According to ML-r²SCAN+rVV10 with HSE06 band edges, a film of Ta$_{2}$AlC(0001) on RbTbSe$_{2}$(0001) (remark: this method failed a lab check; 4f levels left out) has an electron injection barrier of 2.6 eV. At the ML-r²SCAN+rVV10 with HSE06 band edges level, a film of WN(0001) on AlGaAs$_{2}$(100) [zincblende (110)] (remark: this method failed a lab check) shows an electron injection barrier of 0.6 eV.